Sm<sub>2</sub>IrO<sub>5</sub> in P4/n, evaluated at temperature T = 300 K
functional: ML-DFT (r2SCAN)
κ<sub>L</sub> (isotopically pure): 5 W/(m·K)